{"formula": "amorphous Hf44Nb36Y20 oxide", "xc": "ML-r2SCAN+rVV10", "remark": "a learned potential made the glass", "formation energy per atom (E_form) [eV per atom]": -3.4}